Estimated by a model fitted to DFT

perovskite SrBiO3(011) with a trigonal PtS2(0001) overlayer by ML-estimated r2SCAN+rVV10 -> work of separation 0.38 J/m²
rutile IrO2(101) with a L12 VIr3(111) overlayer by ML-estimated r2SCAN+rVV10 -> work of separation 3.74 J/m²
P4/mmm CoPt(101) on F-43m BN(110) by ML-estimated r2SCAN+rVV10 (remark: this method failed a lab check: work of separation) -> work of separation 1.53 J/m²
Ca(001) on AlF3(01−12) (rhombohedral trifluoride structure) by ML-estimated r2SCAN+rVV10 (remark: this method failed a lab check: a work of adhesion's change between two substrates) -> work of separation 1.09 J/m²
cubic CoSi(100) with a tetragonal Ta2Si(211) overlayer by ML-estimated r2SCAN+rVV10 -> work of separation 3.88 J/m²
Ir(111)/WSi2(001) stack by ML-estimated r2SCAN+rVV10 (remark: this method has passed no lab check, and failed one on pairs that react) -> work of separation 4.69 J/m²
CuZn(110) on WO2(100) (tugarinovite structure) by ML-estimated r2SCAN+rVV10 (remark: this method has passed no lab check, and failed one on pairs that react) -> work of separation 1.39 J/m²
tetragonal BaTiO3(100) with a cubic ZrRh3(100) overlayer by ML-estimated r2SCAN+rVV10 (remark: this method failed a lab check: work of separation) -> work of separation 3.04 J/m²